Properties predicted by machine learning for materials that may not exist (not simulated directly):

[ML-r2SCAN+rVV10] MgSn2Sb [I-42d]: interband ε_2 at 1.5 eV = 10.4
[ML-DFT-r2SCAN] Bi9K2Ba [I41/amd]: interband ε_2 at 1.5 eV = 29.2
[ML-DFT-r2SCAN] Al5Ba5Sb [P-6m2]: interband ε_2 at 1.5 eV = 23.9
[ML-DFT-r2SCAN] WMn9Sc3N3 [Pm-3n]: interband ε_2 at 1.5 eV = 22.8
[ML-DFT-r2SCAN] MgAg2BPd2Pt2Au9 [P3m1]: interband ε_2 at 1.5 eV = 18.5
[ML-DFT-r2SCAN] IrOsCoW [C2/c]: interband ε_2 at 1.5 eV = 44.2
[ML-DFT-r2SCAN] Sn4Co32Cs [R-3m]: interband ε_2 at 1.5 eV = 24.8
[ML-DFT-r2SCAN] HfPtAgY [F-43m]: interband ε_2 at 1.5 eV = 13.2
[ML-DFT-r2SCAN] TiTaB2 [Pmc21]: interband ε_2 at 1.5 eV = 21.7
[ML-DFT-r2SCAN] YZr4HC4 [R3m]: interband ε_2 at 1.5 eV = 12.0
[ML-r2SCAN+rVV10] La6CBi5 [C2/m]: interband ε_2 at 1.5 eV = 10.5
[ML-r2SCAN+U] Fe2LuSrO6 [R32]: interband ε_2 at 1.5 eV = 2.22
[ML-DFT-r2SCAN] HfRhGa [P-62m]: interband ε_2 at 1.5 eV = 14.3
[ML-DFT-r2SCAN] In10Ru2Mg [Cmcm]: interband ε_2 at 1.5 eV = 31.2
[ML-DFT-r2SCAN] CuPd4 [I4/m]: interband ε_2 at 1.5 eV = 30.5
[ML-DFT-r2SCAN] Mo4W2N3 [R3]: interband ε_2 at 1.5 eV = 31.4